## amorphous Hf51Al49 oxynitride with 50% N
ML-r2SCAN+rVV10 results
remark: a learned potential made the glass
Young's modulus: 171 GPa

## monoclinic BiCa₂Te₃Y₆ [C2/m, no. 12]
ML-r2SCAN+rVV10 results
bulk modulus: 51.5 GPa

## amorphous Ta₂O₅-MgO-Nb₂O₅ (molar ratio 33.1:52.9:14)
ML-r2SCAN+rVV10 results
remark: a learned potential made the glass
Young's modulus: 99 GPa

## amorphous W62Y30Ni8
ML-r2SCAN meta-GGA results
remark: a learned potential made the glass
density: 12.05 g/cm³

## monoclinic In₇La₂₄S₄₈Sb [Cm, no. 8]
ML-HSEsol results
estimated band gap: 2.46 eV

## trigonal F₇In₃Se [P3̄, no. 147]
ML-r2SCAN+rVV10 results
bulk modulus: 46.4 GPa

## amorphous Ti0.8La0.2S1.63N0.18 on 4H-SiC
ML-r2SCAN with hybrid band edges results
remark: a learned potential made the glass; this method failed a lab check
electron barrier: -0.09 eV

## ScAsS3 [Cmc21], (010) surface, from the bulk band edges
ML-r2SCAN meta-GGA results
ionization potential: 5.89 eV